Output of a DFT surrogate

ML-r²SCAN with HSE06 band edges run on ScPt3/O-terminated diamond(100) contact (remark: this method failed a lab check) finished: barrier height ΦBn = 3.6 eV
ML-r²SCAN with HSE06 band edges run on magnesium/zinc oxide (000-1) contact (remark: this method failed a lab check) finished: barrier height ΦBn = -0.2 eV
ML-r²SCAN with HSE06 band edges run on Mo8P5/gallium nitride (0001) contact (remark: this method failed a lab check) finished: barrier height ΦBn = 1.0 eV
ML-r²SCAN with HSE06 band edges run on Y2In on ZnO(0001) (remark: this method failed a lab check) finished: barrier height ΦBn = -0.1 eV
ML-r²SCAN with HSE06 band edges run on VNi2/indium phosphide (110) contact (remark: this method failed a lab check) finished: barrier height ΦBn = 0.3 eV
ML-r²SCAN with HSE06 band edges run on PdSn/SiGe(110) contact (remark: this method failed a lab check) finished: barrier height ΦBn = 0.8 eV
ML-r²SCAN with HSE06 band edges run on ScPt on Ga2AsSb(110) (remark: this method failed a lab check) finished: barrier height ΦBn = 0.0 eV
ML-r²SCAN with HSE06 band edges run on scandium arsenide/diamond(100) contact (remark: this method failed a lab check) finished: barrier height ΦBn = 4.2 eV